# Learned estimates of DFT results for materials that may not exist (not calculations)

Calculations on NaTaO3/BaSn0.25Ge0.75O3 on LaInO3(001) with an ML model of a dielectric-dependent hybrid + spin-orbit coupling (remark: this method failed a lab check) yield a band offset CBM(BaSn$_{0.25}$Ge$_{0.75}$O$_3$) − CBM(NaTaO$_3$) of -2.15 eV. With ML-r2SCAN+D3, we obtain for a-Ge$_{0.62}$Si$_{0.22}$Sb$_{0.16}$ (remark: a learned potential made the glass) a form. energy of -0.13 eV atom⁻¹. Calculations on the Ac$_2$Se$_2$S bilayer with ML-r2SCAN+rVV10 (remark: this method failed a lab check) yield a separation work of 0.311 J m⁻². Calculations on Ca2Nb5Ag2BiS6O11 [P21/c] with ML-HSE06 yield an ε$_∞$ of 6.79. With ML-DD-RSH-CAM, we obtain for Sb vacancy in BaCd2Sb2 [Pnma] (remark: further charges may be stable) an acceptor ionization energy (-/0) of 0.29 eV. Calculations on BeIn$_2$N$_4$Sn [Pc] with ML-r²SCAN yield an ε$_{elec}$ from r2SCAN of 7.02. Calculations on BaEu$_3$O$_{16}$U$_4$ [R$\bar{3}$m] with ML-r²SCAN yield a mean linear CTE at 300 K of 9.5 ppm/°C. With ML-r2SCAN+U, we obtain for F$_5$MoN$_2$ [Immm] an E$_{form}$ of -1.92 eV atom⁻¹. Calculations on the Ga$_{0.25}$In$_{0.75}$As–magnesium telluride heterointerface (substrate: ZnTe(001)) with ML-HSE06 + spin-orbit coupling (remark: this method failed a lab check) yield a band offset CBM(MgTe) − CBM(In$_{0.75}$Ga$_{0.25}$As) of 1.72 eV. With ML-r2SCAN+rVV10, we obtain for Y6AlS3 [P321] a bulk modulus B$_0$ of 70 GPa. With ML-r²SCAN, we obtain for CaSiO3 [R-3] (at 300 K) an isotopically pure lattice thermal conductivity of 11.5 W m-1 K-1. With ML-r2SCAN+rVV10, we obtain for MnNa$_2$Te$_{14}$Ti$_5$ [P6mm] a plasma frequency of 1.90 eV. Calculations on monolayer BiOBr on Cu(111) with ML-r2SCAN+rVV10 yield an unrelaxed work of adhesion of 0.43 J m⁻². With ML-r2SCAN+rVV10, we obtain for As$_4$GeO$_{14}$Si [R3] a G of 51 GPa. With ML-r2SCAN+rVV10, we obtain for amorphous niobium oxynitride (N/(N+O) = 0.25) (remark: a learned potential made the glass) a mass density (ρ) of 4.73 g cm⁻³. With ML-r2SCAN+rVV10 with HSE06 band edges, we obtain for Fm-3m NaI(100) on F-43m VFeSb(100) a band offset VBM(NaI) − VBM(VFeSb) of -2.59 eV. Calculations on CuInN$_2$Ni$_6$ (0 0 1) [Cmme] with ML-r²SCAN yield an E$_{ad}$ of H using r²SCAN of -0.54 eV. With ML-r2SCAN+U, with HSE06's ε∞, we obtain for CdNi$_2$O$_6$Te [R3] a static relative permittivity of 10.7. Calculations on the β-Al$_{1.25}$In$_{0.5}$Ga$_{0.25}$O$_3$–β-Ga$_{1.5}$Sc$_{0.5}$O$_3$ heterointerface (substrate: β-Al$_{0.5}$In$_{0.25}$Ga$_{1.25}$O$_3$($\bar{2}$01)) with an ML model of a dielectric-dependent hybrid + spin-orbit coupling (remark: this method failed a lab check) yield a band offset VBM(β-Al$_{1.25}$In$_{0.5}$Ga$_{0.25}$O$_3$) − VBM(β-Sc$_{0.5}$Ga$_{1.5}$O$_3$) of 0.07 eV. Calculations on a-Ti$_{0.5}$Hf$_{0.34}$Ta$_{0.16}$O$_{2.08}$ with ML-r2SCAN+rVV10 (remark: a learned potential made the glass) yield a mass density (ρ) of 6.60 g cm⁻³. Calculations on amorphous bismuth oxynitride (N/(N+O) = 0.53) with ML-r2SCAN with HSE06's shift (remark: a learned potential made the glass; this method failed a lab check) yield an estimated Tauc optical gap of 1.90 eV. With ML-r²SCAN, we obtain for amorphous alumina with a largely disordered La$_3$Mo overlayer, with 4.5 interfacial O atoms per nm² (remark: a learned potential made the glass) an unrelaxed W$_{sep}$ of 3.22 J m⁻². With ML-r²SCAN, we obtain for the (0001) surface of Sc8Al6Cu9Ir [P3m1] a surface energy of 1.62 J m⁻². Calculations on the gallium phosphide (001)/TaNi$_2$ interface with ML-r²SCAN yield an interface energy per unit area of 0.78 J m⁻².